Surrogate-model predictions

Compound, Method, Remark, Result
I41md NbP(001) on I41/a CaZnF4(001), surrogate r²SCAN+rVV10, this method failed a lab check: work of separation, work of separation per unit area 1.75 J m⁻²
hexagonal Ti₂GaC (0001) on a hexagonal iron monostannide (101̄0) substrate, surrogate r²SCAN+rVV10, -, work of separation per unit area 3.38 J m⁻²
cubic LaPd₃ (111) on a tetragonal gold(I) iodide (001) substrate, surrogate r²SCAN+rVV10, this method failed a lab check: work of separation, work of separation per unit area 0.86 J m⁻²
rhombohedral Pt₃Te₄ (0001) on a B2 ErMg (111) substrate, surrogate r²SCAN+rVV10, -, work of separation per unit area 2.53 J m⁻²
W(110) on Mo-ended SrMoO3(001) (cubic perovskite structure), surrogate r²SCAN+rVV10, "this method has passed no lab check, and failed one on pairs that react", interface separation energy 3.18 J m⁻²
Pm-3m TmTl(100) on P4/nmm PbBrF(001), surrogate r²SCAN+rVV10, this method failed a lab check: work of separation, work of separation per unit area 1.59 J m⁻²
orthorhombic copper germanium telluride (101) on a pyrochlore bismuth iridate (111) substrate, surrogate r²SCAN+rVV10, -, work of separation per unit area 1.45 J m⁻²
tetragonal Mo₃B₂ (110) on a cuprite cuprous oxide (110) substrate, surrogate r²SCAN+rVV10, this method failed a lab check: work of separation, work of separation per unit area 3.02 J m⁻²
P63/mmc NiAs(10-11) on I-42d CuBSe2(110), surrogate r²SCAN+rVV10, this method failed a lab check: work of separation, work of separation per unit area 0.82 J m⁻²
tetragonal PdHg (101) on an orthorhombic Rb₂Se₃ (110) substrate, surrogate r²SCAN+rVV10, this method failed a lab check: work of separation, work of separation per unit area 0.63 J m⁻²
cubic SiC₂N₄ (110) on a cubic lanthanum aluminate (110) substrate, surrogate r²SCAN+rVV10, -, work of separation per unit area 1.18 J m⁻²
cubic iridium (100) on a CaFe2O4-type strontium yttrium oxide (001) substrate, surrogate r²SCAN+rVV10, this method failed a lab check: work of separation, work of separation per unit area 1.94 J m⁻²
cubic aluminum arsenide (110) on an orthorhombic calcium orthostannate (010) substrate, surrogate r²SCAN+rVV10, -, work of separation per unit area 2.18 J m⁻²
tetragonal molybdenum disilicide (001) on a rhombohedral trinickel diselenide (112̄0) substrate, surrogate r²SCAN+rVV10, -, work of separation per unit area 3.86 J m⁻²
hexagonal titanium (101̄1) on a hexagonal Ta₅N₆ (0001) substrate, surrogate r²SCAN+rVV10, -, work of separation per unit area 5.37 J m⁻²
hexagonal titanium (0001) on a cubic sodium sulfide (111) substrate, surrogate r²SCAN+rVV10, this method failed a lab check: work of separation, work of separation per unit area 0.78 J m⁻²
FeB-type zirconium monogermanide (110) on a L12 ThRh₃ (100) substrate, surrogate r²SCAN+rVV10, -, work of separation per unit area 4.18 J m⁻²
I4/mmm In(001) on P63/mcm Nb5N6(10-10), surrogate r²SCAN+rVV10, -, work of separation per unit area 2.12 J m⁻²
cubic actinium dihydride (111) on a monoclinic Ni₃Sn₄ (001) substrate, surrogate r²SCAN+rVV10, -, work of separation per unit area 1.65 J m⁻²
cubic Co₂MnGa (100) on a monoclinic hafnium tritelluride (001) substrate, surrogate r²SCAN+rVV10, -, work of separation per unit area 1.8 J m⁻²
P63/mmc Ti3AlC2(0001) on P63/mmc Ho(10-11), surrogate r²SCAN+rVV10, -, work of separation per unit area 3.03 J m⁻²
trigonal aluminum phosphate (0001) on an ilmenite-type calcium stannate (0001) substrate, surrogate r²SCAN+rVV10, -, work of separation per unit area 1.91 J m⁻²
R-3m KHoS2(0001) on P63/m Si3N4(10-10), surrogate r²SCAN+rVV10, -, work of separation per unit area 0.66 J m⁻²
orthorhombic Ir₃Si₄ (100) on a rutile ruthenium dioxide (100) substrate, surrogate r²SCAN+rVV10, -, work of separation per unit area 2.89 J m⁻²